Surrogate-model predictions

At the surrogate r2SCAN+rVV10 level, P-6m2 WN(0001) on Im-3m Fe(100) shows a separation work of 5.54 J m⁻².
At the surrogate r2SCAN+rVV10 level, Fm-3m Li2S(110) on top of R-3m RbTmS2(0001) shows a separation work of 0.2 J m⁻².
According to surrogate r2SCAN+rVV10, P-3m1 CaO2H2(0001) on top of 6H SiC(0001)A has a separation work of 1 J m⁻².
According to surrogate r2SCAN+rVV10, I4/mmm TaNi2(110) on P63/mmc Sm(0001) has a separation work of 3.3 J m⁻².
At the surrogate r2SCAN+rVV10 level, Pm-3m VTc(110) on top of I4/mcm Mo5Ge3(110) shows a separation work of 4.86 J m⁻².
According to surrogate r2SCAN+rVV10, Pm-3m ScRh3(110) on F-43m AlP(110) (remark: this method failed a lab check: work of separation) has a separation work of 3.44 J m⁻².
According to surrogate r2SCAN+rVV10, P-3m1 Sc2C(01-11) on Pnma Ru4Si3(001) has a separation work of 3.41 J m⁻².
According to surrogate r2SCAN+rVV10, R-3m Bi3Se4(0001) on top of P63/mmc Re(10-10) has a separation work of 2.73 J m⁻².
According to surrogate r2SCAN+rVV10, P63/mmc Ti2GaN(0001) on top of Pnma Ca2Sn(001) (remark: this method failed a lab check: work of separation) has a separation work of 2.09 J m⁻².
According to surrogate r2SCAN+rVV10, Fm-3m LiBr(110) on top of Fm-3m RbF(100) has a separation work of 0.34 J m⁻².
At the surrogate r2SCAN+rVV10 level, I41md NbAs(001) on top of Cmcm ZrGe2(001) shows a separation work of 3.57 J m⁻².
According to surrogate r2SCAN+rVV10, Fm-3m Rh(111) on top of Pnma LaInO3(110) (remark: this method failed a lab check: work of separation) has a separation work of 1.52 J m⁻².
At the surrogate r2SCAN+rVV10 level, Pm-3m ThTe(111) on P6/mmm NbB2(0001) shows a separation work of 3.92 J m⁻².
At the surrogate r2SCAN+rVV10 level, I-42d CuGaSe2(110) on Fm-3m K2O(110) shows a separation work of 1.33 J m⁻².
At the surrogate r2SCAN+rVV10 level, Pm-3m LaMg(110) on top of Fm-3m Co2MnGa(110) shows a separation work of 2.91 J m⁻².
According to surrogate r2SCAN+rVV10, P-3m1 TiTe2(0001) on top of I41md TaAs(103) has a separation work of 0.41 J m⁻².
At the surrogate r2SCAN+rVV10 level, Im-3m W(100) on Pm-3m MgAu(110) shows a separation work of 3.05 J m⁻².
At the surrogate r2SCAN+rVV10 level, Sn(100) on VSi2(0001) (C40 structure) (remark: this method has passed no lab check, and failed one on pairs that react) shows an ideal work of separation (W_sep) of 1.67 J m⁻².
At the surrogate r2SCAN+rVV10 level, Ga(010) on a PbWO4(001) (scheelite type) substrate (remark: this method failed a lab check: a work of adhesion's change between two substrates) shows an ideal work of separation (W_sep) of 0.5 J m⁻².
According to surrogate r2SCAN+rVV10, Pmmn Cu3Sn(001) on top of P4/mmm TiAl(110) has a separation work of 2.59 J m⁻².
At the surrogate r2SCAN+rVV10 level, Pm-3m RuAl(100) on Cmcm LaRh(010) shows a separation work of 3.21 J m⁻².
According to surrogate r2SCAN+rVV10, P63/mmc Ru(10-10) on top of P42/mnm NiF2(110) (remark: this method failed a lab check: work of separation) has a separation work of 1.23 J m⁻².
According to surrogate r2SCAN+rVV10, I4/mcm Zr2Si(211) on I4/mmm In(101) has a separation work of 2.25 J m⁻².
According to surrogate r2SCAN+rVV10, Pm-3m BaSnO3(100) on top of F-43m TiNiSn(110) has a separation work of 2.5 J m⁻².
At the surrogate r2SCAN+rVV10 level, P6/mmm La10Si8O3(10-10) on top of Fm-3m Ir(100) shows a separation work of 4.29 J m⁻².
According to surrogate r2SCAN+rVV10, P-3m1 Ag2F(10-10) on top of P63/mmc Zr(10-11) has a separation work of 3.85 J m⁻².
According to surrogate r2SCAN+rVV10, Cmc21 BaMgF4(010) on top of I-42d SiO2(100) has a separation work of 1.38 J m⁻².
At the surrogate r2SCAN+rVV10 level, Im-3m W(110) on top of I4/mmm TiGa3(101) shows a separation work of 3.94 J m⁻².
At the surrogate r2SCAN+rVV10 level, Pm-3m PrHg(110) on top of P63/mmc LaSeF(10-10) (remark: this method failed a lab check: work of separation) shows a separation work of 0.97 J m⁻².
According to surrogate r2SCAN+rVV10, Pm-3m NbIr3(110) on top of Cmcm ZrGe2(001) has a separation work of 4.13 J m⁻².
At the surrogate r2SCAN+rVV10 level, Fm-3m NdSe(100) on Pm-3m PdCu3(100) shows a separation work of 2.12 J m⁻².
According to surrogate r2SCAN+rVV10, I4/mmm WSi2(001) on top of Pmn21 Cu2HgSiS4(110) (remark: this method failed a lab check: work of separation) has a separation work of 1.28 J m⁻².